Surrogate-model predictions

[surrogate HSE06] anatase TiO2, complex of Ca at a Ti site and substitutional S on the O sublattice: binding energy with pair and constituents neutral = 2.6 eV
[ML-predicted HSE06] zinc-blende GaAs, nearest-neighbour pair of a single H interstitial and the Be-on-Ga substitution: neutral binding energy = 2.09 eV
[ML-HSE06] monoclinic HfO2, Ba_Hf-La_Hf pair: charge-conserving binding energy for Ba_Hf(+1) + La_Hf(0) → Ba_Hf–La_Hf(+1) = 0.46 eV
[estimated HSE06] monoclinic ZrO2, Mo on Zr's site next to Te on O's site: association energy for Mo_Zr(0) + Te_O(0) → Mo_Zr–Te_O(0) = 0.63 eV